Estimates, from a fitted model

# ML-estimated tensile modulus [gigapascals]; ML-estimated volume per atom [Å³]; ML-estimated Debye temperature [K]
NbOs0.784Fe0.196: 281 15.72 342
Pr3NbO7: 169 14.50 415
Ti3AlSiN: 284 13.34 656
Ti0.54Ta0.342Nb0.038V0.08C: 498 10.59 714
Ni0.97Cu0.03: 214 10.94 466
Zr3SiSn2: 178 20.6 364
HoSbCl8: 16.3 29.7 154
Ag0.7Ge0.3: 73 17.33 216
TiSn: 137 20.3 321
Ho0.6Tm0.4: 66 30.7 188
Ce3GeC2: 100 21.7 263
Ca2HN2O (P42/mnm): 86 12.57 443
LaY9Cu4P9: 128 21.0 365
PrPSe4: 41.6 27.2 202
VCrGa: 185 13.49 434
Nb0.6Ni2.4: 242 11.99 395